# Estimates from a network trained on simulations for real and hypothetical materials (not calculations)

1. ScNb14Rh in Cmmm: ML-r²SCAN hyperbolic window width 0.00 eV
2. Ta8Cr8Co4NiPd3 in R-3m: ML-r²SCAN maximum Drude plasma frequency 2.1 eV
3. In3RuH7 in Fmm2: ML-r²SCAN shifted to the HSE06 gap index of refraction for c-polarized light (589 nm) 3.2
4. Sr2Pt3CaAl4 in P-4m2: ML-r²SCAN DOS(EF) 0.60 per eV per atom